Estimates, from a fitted model

Does anyone have the ML-estimated shear modulus of NaBa4Ta3O12 handy?
It's 69 GPa.
Inset: Mg(MnO4)2; ML-estimated shear modulus = 18.4 GPa.
NbMoSe's room-temperature ML-estimated Hill shear modulus is 53 GPa.
The standard ML-estimated shear modulus of BN3Ti4 is 180 GPa.